Surrogate-model predictions for possibly hypothetical materials (not calculations)

ML-r²SCAN predicts that YNiZn4 (P-6m2, No. 187) has an Im ε_inter at ħω = 2 eV of 12.2. ML-r²SCAN gives Au5Co6 (Immm) an Im ε_inter at ħω = 2 eV of 18.6. ML-r²SCAN+rVV10 predicts that Cu4MnSe4 (I-42m, No. 121) has an Im ε_inter at ħω = 2 eV of 2.22. ML-r²SCAN predicts that Ca3PtAu3 (C2/m, No. 12) has an Im ε_inter at ħω = 2 eV of 11.7. ML-r²SCAN gives Rh12CuSn3 (P4/mmm, No. 123) an Im ε_inter at ħω = 2 eV of 26.1. ML-r²SCAN predicts that Y3NiCo2Al3 (P-62m, No. 189) has an Im ε_inter at ħω = 2 eV of 21.4. ML-r²SCAN+rVV10 predicts that Ba2AlBiAs (P21/m) has an Im ε_inter at ħω = 2 eV of 5.82. ML-r²SCAN gives Sc2Mg3AgAu2 (P-4m2, No. 115) an Im ε_inter at ħω = 2 eV of 10.0. ML-r²SCAN gives HfPt4CuSn2 (R-3m, No. 166) an Im ε_inter at ħω = 2 eV of 15.0. ML-r²SCAN predicts that Sm3AgN (Pm-3m, No. 221) has an Im ε_inter at ħω = 2 eV of 13.3. ML-r²SCAN gives La7LuMg4Ge8 (Pma2, No. 28) an Im ε_inter at ħω = 2 eV of 20.6. ML-r²SCAN predicts that VCeSi4 (C2/m, No. 12) has an Im ε_inter at ħω = 2 eV of 22.7. ML-r²SCAN predicts that PdCr (Pm-3m) has an Im ε_inter at ħω = 2 eV of 14.6. ML-r²SCAN predicts that EuRu3B (Pm-3m) has an Im ε_inter at ħω = 2 eV of 19.3. ML-r²SCAN predicts that La3In11Te16N3 (P4/mmm, No. 123) has an Im ε_inter at ħω = 2 eV of 4.41. ML-r²SCAN predicts that VMnGe4 (C2/m) has an Im ε_inter at ħω = 2 eV of 28.7. ML-r²SCAN gives Al8RuGa2 (C2/m) an Im ε_inter at ħω = 2 eV of 37.2. ML-r²SCAN predicts that BaCo5 (Pmmm) has an Im ε_inter at ħω = 2 eV of 18.2. ML-r²SCAN predicts that ScRhAl4 (Cmcm, No. 63) has an Im ε_inter at ħω = 2 eV of 24.3. ML-r²SCAN predicts that ErTi2AlIn5Os2 (P-6, No. 174) has an Im ε_inter at ħω = 2 eV of 24.0. ML-r²SCAN gives Rh2IrAl8 (Imm2) an Im ε_inter at ħω = 2 eV of 14.3. ML-r²SCAN gives Co4Ga13 (C2/m, No. 12) an Im ε_inter at ħω = 2 eV of 25.9. ML-r²SCAN predicts that Ba2Pd6P (R-3m, No. 166) has an Im ε_inter at ħω = 2 eV of 14.7. ML-r²SCAN gives Ni2Pt2RuZn (P4mm, No. 99) an Im ε_inter at ħω = 2 eV of 28.1.